Approximate values from a learned model (not simulated directly):

Ta3B4–gallium nitride (10-10) interface; ML-r²SCAN; interface energy per unit area 2.06 J m-2
V6Pb8MgO24 (space group P-3m1, #164); ML-r²SCAN; ΔEf -2.16 eV/atom